Calculated results with some random noise added

- monoclinic ZrO2 (space group P21/c), F substituting for O paired with substitutional Ti on the Zr sublattice: approximate HSE06 energy of the +1/0 transition above the valence band top 3.88 eV
- GaN (space group P63mc), Mo atom at an interstitial site with charge +2, wurtzite, unpaired electrons: 2: approximate HSE06 hopping barrier for long-range diffusion (within the (0 0 1) plane) 1.14 eV
- α-Al2O3, C-on-Al substitution with a single Ti atom replacing Al as its nearest neighbour: approximate HSE06 (remark: C_Al–Ti_Al(-3) has rearranged away from the named sites; the host may rearrange around C_Al(-3)) energy lowering upon pairing, C_Al(-3) + Ti_Al(0) → C_Al–Ti_Al(-3) 1.34 eV
- HfZrO4 (space group Pc), Y substituting for Zr in the first coordination shell of one Mg atom in place of a host Hf atom, an ordered alloy: approximate HSE06 binding energy with the Fermi level at mid-gap -0.38 eV
- 4H-SiC, Cl on C's site next to Ga on Si's site: approximate HSE06 charge-neutral pair binding energy 3.96 eV
- rutile SnO2, N on O's site next to Sb on Sn's site: approximate HSE06 (remark: N_O–Sb_Sn(+6) may not be converged; the host may rearrange around N_O–Sb_Sn(+6); N_O(+5) can rearrange into a lower defect; N_O(+5) may not be converged; the host may rearrange around N_O(+5)) pair binding energy for a Fermi level at the valence band's top -0.74 eV
- WS2 (space group P63/mmc), Mn migration by the interstitial mechanism, bulk 2H, charge +2, unpaired electrons: 5: approximate HSE06 migration enthalpy (within the (0 0 1) plane) 0.71 eV
- zinc-blende GaAs (space group F-43m), Ga_As substitutional defect directly beside N on the As sublattice: approximate HSE06 transition level above valence band (-1/-2) 0.69 eV
- alpha-quartz SiO2, C at an O site next to an extra, interstitial Na atom: approximate HSE06 (remark: C_O–Na_i(+1) is lower with its parts further apart) binding energy (positive if they attract) (C_O(0) + Na_i(+1) → C_O–Na_i(+1)) 0.13 eV
- monoclinic HfO2 (space group P21/c), Ca atom occupying a Hf site next to a Si atom occupying a Hf site: approximate HSE06 (remark: the host may rearrange around Ca_Hf–Si_Hf(+1); a lower state of Ca_Hf–Si_Hf(+1) may be missing; the host may rearrange around Ca_Hf–Si_Hf(0)) transition level above valence band (+1/0) 0.75 eV
- beta-Ga2O3, nearest-neighbor pair of indium in place of one gallium atom and a hafnium atom occupying a gallium site: approximate HSE06 neutral complex dissociation energy 0.15 eV
- C, N_C-V_C pair carrying total charge -1, diamond-cubic, unpaired electrons: 2: approximate r2SCAN (remark: If the spin changes on the way, to 0 unpaired electrons, the barrier in r2SCAN could be as low as 5.76 eV; If the spin changes on the way, to 0 unpaired electrons, the barrier in HSE06 could be as low as 6.05 eV, or lower if opposite spins part) activation energy for migration (in all three dimensions) 6.54 eV